cubic HfO$_{2}$(111)/ferroelectric orthorhombic HfO$_{2}$(110) junction
functional: ML-r2SCAN+rVV10 with HSE06 band edges
valence band offset (film relative to the substrate): 0.4 eV